* AlHfYGaOx glass (Al:Hf:Y:Ga = 43:24:18:15): ML-r²SCAN+rVV10 (remark: a learned potential made the glass) mass density 5.63 g/cm³